Estimates, from a fitted model

For each compound: ML-estimated average volume per atom [Å³]; ML-estimated thermal conductivity [W/(m K)]
Li6CSO4, 11.0 2.22
Br3Cu2Rb, 28 0.378
Eu2PdCl6, 25 1.27
La3Fe13B2 (space group P6/mmm), 14.6 9.3
K6NbSb3O, 33 0.81
H11C3ClN1.97O0.03, 8.7 2.52
InSI, 32 1.25
AlCdH5, 11.8 2.12
TaCuBi, 19.2 8.5
RbScP2O7, 14.6 2.62
Sn2.9Ge0.1Pt2, 21 21.6
Er2TeO2, 18.7 4.07
AuEu3Se6 (space group P-1, no. 2), 25 0.88
V2ZnSrO7, 13.4 1.65
Si5Te6 (space group R-3m, no. 166), 28 3.66
C5.96O0.04H3NClF5, 12.0 1.79
Hg3Se2ClBr, 28 0.308
TbPtLu2, 26 7.4
La3Mo2Se3Cl3O15, 16.2 1.50
Sr2InC10BrO10, 15.2 1.98
AgLiCrO4 (space group Pna2_1, no. 33), 13.1 1.31
Ca3.68Ba0.32Bi6O13 (space group Amm2, no. 38), 16.4 1.27
V2WS6, 17.7 7.9
MoTl2 (space group P6/mmm), 22 7.1
Ba2.82Sr0.18NaN (space group P6_3/mmc, no. 194), 43 2.73
Ba3Sc2Cr2Sb2O5 (space group I4/mmm, no. 139), 19.1 1.88
Zn3WBr2Pb3O14, 15.5 0.91
RbVH6C2S2, 13.9 1.41
YbVTe2O8, 13.8 1.75
RbNaSiF6, 14.8 1.44
TaBi6O12 (space group R-3, no. 148), 15.4 1.02
Sr2EuSbO6, 14.2 3.08